Estimates for ideal, clean interfaces

| Compound | Functional | Remark | Work of separation [J/m²] |
|---|---|---|---|
| I41/a BaWO4(001) on Im-3 IrP3(100) | ML-estimated r²SCAN+rVV10 | - | 0.5 |
| B2 YAg(100)/hexagonal La(0001) interface | ML-estimated r²SCAN+rVV10 | - | 2 |
| β-Ta2N(11-2-1)/C15 YPt2(111) interface | ML-estimated r²SCAN+rVV10 | - | 3.9 |
| Na2O(110) (antifluorite structure)–Ni(111) interface | ML-estimated r²SCAN+rVV10 | this method failed a lab check: a work of adhesion's change between two substrates | 1.3 |
| Pm-3m ThTe(110) on I4/mmm TiGa3(001) | ML-estimated r²SCAN+rVV10 | - | 2.3 |
| Hf(0001) on ZnO(11−20) (wurtzite structure) | ML-estimated r²SCAN+rVV10 | this method failed a lab check: a work of adhesion's change between two substrates | 3.8 |
| orthorhombic Y3TaO7(010)/cubic Ar(100) interface | ML-estimated r²SCAN+rVV10 | - | 0.2 |
| cubic Ca3BiN(110)/hexagonal AlN(11-20) interface | ML-estimated r²SCAN+rVV10 | - | 1.3 |